A machine-learned model estimated all of the following values to approximate the stated functional; they are not calculations or measurements. Some random noise has been added.

For an interstitial W atom at the plane of contact between Pt₃Sn and Ge(001) (remark: an idealized interface), the best-site segregation energy at the ML-DFT (r2SCAN) level of theory is -2.66 eV.
What does ML-DFT (r2SCAN) give for the bulk-to-interface segregation energy of the LuSi/SiGe(001) heterointerface hosting one Pd atom in an interstitial position (remark: an idealized interface)? -0.57 eV.
In the ML-DFT (r2SCAN) description of a single vanadium interstitial sitting between the amorphous HfO₁.₂₂N₀.₅₂ film and the SiGe(001) surface (remark: an idealized interface; a learned potential made the glass), the best-site segregation energy is -1.7 eV.
For one Ag atom in an interstitial position placed at the Hf₅Ge₃-on-SiGe(001) interface (remark: an idealized interface), the interfacial segregation energy (energy at the preferred interface site, taking the semiconductor interior as zero) at the ML-DFT (r2SCAN) level of theory is about -2.4 eV.
The ML-DFT (r2SCAN) functional places the dopant segregation energy (best interface site relative to the semiconductor interior, negative if the interface is preferred) for the TaGe₂/Si(110) heterointerface hosting the Te-on-Si substitution (remark: an idealized interface) at -2.0 eV.
Estimated segregation energy (energy change on moving the dopant from inside the semiconductor to its most stable interface site) for substitutional Bi on the Si site at the plane of contact between V₂C and Si(001) (remark: an idealized interface) (ML-DFT (r2SCAN)): about -1.4 eV.
ML-DFT (r2SCAN) predicts the segregation energy (dopant energy at the best interface site minus that inside the semiconductor) for the Ru_i defect at the junction of HfGe (FeB type) and SiGe(001) (remark: an idealized interface) to be -1.8 eV.
Within ML-DFT (r2SCAN), the bulk-to-interface transfer energy (dopant energy at the best interface site minus that in the semiconductor) for a single Zr interstitial at the interface that Si(001) forms with Li (bcc) (remark: an idealized interface) comes to -0.56 eV.
For the dopant segregation energy (positive if the dopant prefers the semiconductor interior to every interface site) for a single Zr interstitial located at the Ge(001)/YPt₃ (relaxed from COD 1537937) boundary (remark: an idealized interface), the ML-DFT (r2SCAN) value is -1.84 eV.
In the case of a single Mg atom replacing Si at the boundary between Si(001) and a film of TiSb (remark: an idealized interface), the bulk-to-interface segregation energy from ML-DFT (r2SCAN) is -2.3 eV.
The ML-DFT (r2SCAN) number for the segregation energy per atom (most stable interface position minus a position inside the semiconductor) of an extra O atom between lattice sites at the plane of contact between PdGa₅ and Si(001) (remark: an idealized interface) is -0.4 eV.
ML-DFT (r2SCAN) puts the segregation energy for a single Be atom replacing Si in the interfacial region of W/Si(110) (remark: an idealized interface) at about -1.7 eV.
Going by ML-DFT (r2SCAN), the interface segregation energy (referenced to the dopant inside the semiconductor, negative if the best interface site attracts it) for the Ca₅Ge₃/Si(110) heterointerface hosting interstitial Mo (remark: an idealized interface) should be -1.6 eV.
The ML-DFT (r2SCAN) prediction for the interfacial dopant segregation energy of the Zn interstitial at the plane of contact between Zr₅Ge₃ (Mn5Si3 type) and Si(110) (remark: an idealized interface) is -1.8 eV.
Our ML-DFT (r2SCAN) estimate of the interface segregation energy (referenced to the dopant inside the semiconductor, negative if the best interface site attracts it) for substitutional Ga sitting between the WSi₂ film and the Si(001) surface (remark: an idealized interface) is about -0.61 eV.
This section concerns Si substituting for Ge at the buried interface of Y₃Si₅-covered Ge(111) (remark: an idealized interface), whose interface segregation energy in ML-DFT (r2SCAN) is 0.0 eV.
